Machine-learning estimates, not calculations

{"formula": "zinc-blende silicon carbide", "case": "complex of a Cl dopant on a C site and a vanadium dopant on a C site", "xc": "ML-HSE06", "remark": "shallow levels aren't counted", "(+2/+3) defect level below the bottom of the conduction band [eV]": 0.94}
{"formula": "m-hafnium oxide", "case": "N–Na defect pair (NO–NaHf)", "xc": "ML-predicted HSE06", "association energy for N_O⁺⁴ + Na_Hf⁻¹ → (N_O-Na_Hf)⁺³ (> 0 is attractive) [eV]": 3.33}
{"formula": "Al2O3", "sg": "R-3c", "case": "Pd migration by the interstitial mechanism, corundum, charge +4", "xc": "estimated r2SCAN", "migration barrier [eV]": 4.08}